Estimated by a model fitted to DFT

## monoclinic HfO2, first-neighbour pair formed by Re occupying one Hf site and Mo occupying one Hf site
ML-predicted HSE06 results
binding energy, neutral complex from neutral partners: 0.11 eV

## CaF2, vacancy-mediated Nb_Ca (V_Ca partner), q = -2, fluorite-type
surrogate r2SCAN results
activation energy for migration: 2.42 eV

## Y3Al5O12, +2 state of mobile interstitial Ru, garnet
ML-estimated HSE06 results
migration barrier: 1.57 eV

## ZnSe (F-43m), Ta migration by the vacancy mechanism, zinc-blende, on Zn's site, paired with a vacancy of Zn, charge 0
ML-r2SCAN results
long-range migration barrier: 1.7 eV

## zinc-blende GaAs (F-43m), W on Ga's site next to a vacancy of Ga
surrogate HSE06 results
complex binding energy for total charge 0: 1.74 eV

## wurtzite BeO (P63mc), missing O atom beside a K_Be substitution
ML-predicted HSE06 results
remark: shallow levels aren't counted
thermodynamic +3/+2 level above the valence band: 0.07 eV

## diamond cubic Si, extra, interstitial copper atom paired with an extra, interstitial lithium atom
estimated HSE06 results
complex binding energy with E_F at the valence band's top: -0.23 eV

## wurtzite AlN, Ni_i interstitial beside an extra, interstitial H atom
ML-predicted HSE06 results
remark: shallow levels aren't counted
thermodynamic charge transition level (+1/0) from the valence band: 3.26 eV